Machine-learning estimates, not calculations

{"compound": "PrMg(110)/VN(100) interface", "method": "surrogate r2SCAN+rVV10", "work of separation per unit area [J m-2]": 2.1}
{"compound": "TiSi2(001) (Cmcm)/KErTe2(10-11) interface", "method": "surrogate r2SCAN+rVV10", "remark": "this method failed a lab check: work of separation", "work of separation per unit area [J m-2]": 0.61}
{"compound": "P63/m Nb3Se4(10-10) on Fm-3m LiI(110)", "method": "surrogate r2SCAN+rVV10", "remark": "this method failed a lab check: work of separation", "work of separation per unit area [J m-2]": 0.54}
{"compound": "AlSb(110)/Tb2O2Te(103) interface", "method": "surrogate r2SCAN+rVV10", "work of separation per unit area [J m-2]": 0.79}
{"compound": "F-43m CdTe(100) on P63/mmc BaAgP(10-10)", "method": "surrogate r2SCAN+rVV10", "work of separation per unit area [J m-2]": 0.78}
{"compound": "ThNi2(0001)/rhombohedral Al2O3(11-23) interface", "method": "surrogate r2SCAN+rVV10", "remark": "this method failed a lab check: work of separation", "work of separation per unit area [J m-2]": 1.85}
{"compound": "R-3m RbLuSe2(10-14) on Cmc21 Zn2PN3(100)", "method": "surrogate r2SCAN+rVV10", "work of separation per unit area [J m-2]": 0.78}
{"compound": "Pb(111) on a rock salt-type NbC(001) substrate", "method": "surrogate r2SCAN+rVV10", "remark": "this method has passed no lab check, and failed one on pairs that react", "interface separation energy [J m-2]": 0.95}
{"compound": "Pb(111) on an orthorhombic perovskite-type YAlO3(100) substrate", "method": "surrogate r2SCAN+rVV10", "remark": "this method failed a lab check: a work of adhesion's change between two substrates", "interface separation energy [J m-2]": 0.6}
{"compound": "Ti8C5(0001)/Pd7Se4(110) interface", "method": "surrogate r2SCAN+rVV10", "work of separation per unit area [J m-2]": 4.42}
{"compound": "I4/mmm Hf3Te2(001) on F-43m BeSe(100)", "method": "surrogate r2SCAN+rVV10", "remark": "this method failed a lab check: work of separation", "work of separation per unit area [J m-2]": 0.45}
{"compound": "ScGe(010)/SnSe2(0001) interface", "method": "surrogate r2SCAN+rVV10", "remark": "this method failed a lab check: work of separation", "work of separation per unit area [J m-2]": 1.63}
{"compound": "Sr(111) on an anti-rutile-type Ti2N(101) substrate", "method": "surrogate r2SCAN+rVV10", "remark": "this method has passed no lab check, and failed one on pairs that react", "interface separation energy [J m-2]": 1.48}
{"compound": "HfW2(110)/MgTiO3(01-12) interface", "method": "surrogate r2SCAN+rVV10", "remark": "this method failed a lab check: work of separation", "work of separation per unit area [J m-2]": 2.33}
{"compound": "La(001) on a TiAl-ended antiperovskite-type Ti3AlC(111) substrate", "method": "surrogate r2SCAN+rVV10", "remark": "this method has passed no lab check, and failed one on pairs that react", "interface separation energy [J m-2]": 2.53}
{"compound": "Zr5Al3C(10-10)/NbB2(0001) interface", "method": "surrogate r2SCAN+rVV10", "work of separation per unit area [J m-2]": 4.27}